ML-r2SCAN meta-GGA predicts that a dilute Sn solute in Zr (P63/mmc) has a heat of solution from its element of -1.29 eV.
ML-HSE06+SOC predicts that the In0.9375Ga0.0625As0.1875P0.8125/In0.125Ga0.875As0.4375Sb0.5625 interface, coherently strained to (001)-oriented InAs (remark: this method failed a lab check) has a hole barrier from the first layer into the second of -0.61 eV.
ML-r2SCAN meta-GGA predicts that a ZrGe2/N-terminated diamond (110) Schottky contact has an interface energy of 4.54 J/m².
ML-r2SCAN meta-GGA predicts that rhombohedral TiU2MgLa2O12 (R3m, #160) has a formation energy of -3.47 eV/atom.
ML-r2SCAN meta-GGA gives Mo2C on AlN(0001) an interface energy of 2.39 J/m².
ML-r2SCAN+rVV10 with HSE06 band edges predicts that monolayer Sb2Te3 on Td-MoTe2 (remark: this method failed a lab check) has an electron barrier of 0.32 eV.
ML-r2SCAN+rVV10 gives the neutral carbon vacancy (VC) in monoclinic C2H10Ba2F10Te2 (C2/c, #15) (under carbon-rich conditions) a formation energy of 0.29 eV.
ML-r2SCAN+rVV10 with HSE06 band edges gives an aluminum substitutional on titanium (AlTi) in trigonal TiS2 (P-3m1, #164) (under the most favorable growth conditions for the defect) (remark: further charges may be stable) a formation energy with Fermi level in mid gap of 0.60 eV.
ML-r2SCAN meta-GGA predicts that V3Ta on amorphous ZrO2 (remark: a learned potential made the glass) has a unrelaxed work of separation of 3.94 J/m².
ML-r2SCAN meta-GGA predicts that a single magnesium impurity atom in cubic Au (Fm-3m, #225) has a heat of solution from its element of -1.63 eV.
ML-r2SCAN+rVV10 predicts that the Mg (0001)/1L-ZrS2 junction has a unrelaxed work of separation of 1.10 J/m².
ML-RPBE gives the (10-12) surface plane of hexagonal Ni3MgCaB (P6/mmm, #191) an adsorption energy of N by RPBE of -0.63 eV.